Properties predicted by machine learning for known or invented materials (not first-principles results):

Q: What does ML-DFT-r2SCAN give for a-Te₀.₇₅Ti₀.₂₅Ox (remark: a learned potential made the glass)?
A: The formation energy is -1.74 eV atom⁻¹.

Task: estimate the ML-DFT-r2SCAN result for the (001) surface of Cs2Rh2Cu4P5 (space group I4/mmm).
Answer: γ_surf 0.33 J m⁻²

Q: What does ML-DFT-HSE06 give for F_O in octalithium plumbate (Li8PbO6) (space group R-3, No. 148) (remark: further charges may be stable)?
A: The trap level E_t − E_v (−1/0) is 3.39 eV.

Task: estimate the ML-DFT-r2SCAN result for Mg11Ti4O16 (space group C2, No. 5).
Answer: shear modulus μ 118 GPa

Q: What does ML-r2SCAN+rVV10 give for SrHCl (101) on top of K2PtS2 (001) (remark: this method failed a lab check)?
A: The work of separation W_sep is 0.29 J m⁻².

Q: What does ML-DFT-r2SCAN give for Ti2BaAl3 (space group P4/mmm, No. 123)?
A: The estimated E_gap is 0.00 eV.

Q: What does ML-DFT-r2SCAN give for a neutral Cu vacancy in CuZrTaS5 (space group Cmc21) (Cu-rich)?
A: The formation energy is 1.37 eV.

Task: estimate the ML-HSE06+SOC result for Al0.3125Ga0.6875As/In0.5Al0.3125Ga0.1875P on Ge(110) (remark: this method failed a lab check).
Answer: CBO (In0.5Al0.3125Ga0.1875P − Al0.3125Ga0.6875As) -0.03 eV

Task: estimate the ML-DFT-r2SCAN result for CaZr3O7 (space group Pnma, No. 62).
Answer: electron effective mass 1.19 mₑ

Q: What does ML-DFT-HSE06 give for the (010) Mg11V5O16 surface (space group Pm, No. 6) (from the bulk band edges)?
A: The IP is 2.62 eV.

Q: What does ML-DFT-HSE06 give for Ta4W4InS (space group I4mm, No. 107)?
A: The estimated E_gap is 0.00 eV.

Task: estimate the ML-r2SCAN+rVV10 with HSE06 band edges result for Si3Ge (112) [diamond structure (110)]/MgB7 (001).
Answer: VBO (Si3Ge − MgB7) 0.96 eV